Estimates, from a fitted model

For each compound: ML-estimated bandgap [electron volts]; ML-estimated volume per atom [Å³]; ML-estimated room-temperature thermal conductivity [W/(m K)]
CeTlSeS is 1.66 29 1.00
Ga0.995Sb0.005Se is 2.09 24 13.3
Sc2Te2.92Se0.08 is 0.56 29 1.48
Nd2Al2B4PbO13 is 4.66 10.6 2.65
RbTlSe2 is 1.66 31 0.61
LiAl2AgGeS6 is 3.30 21 0.97
CrS0.97N0.03Br is 1.45 22 4.18
In0.92Ni0.08NbO4 is 4.03 12.2 2.97
Ba2Zn(OH)6 is 4.99 11.2 1.63
Ni6Ag2Te5O16 is 2.87 13.1 1.54
Ge2O6RbSc0.75Tm0.25 is 5.09 14.8 2.41
RbCd(YO2)3 is 4.42 15.3 1.99
Ba2MnAg1.395Na0.465Se2O2 is 1.50 20 1.08
Cr1.8Bi0.2O3 is 2.41 10.1 5.6
YBSe3 [Pna21] is 2.14 22 1.76
KSb(MoO4)2 is 3.08 15.5 1.67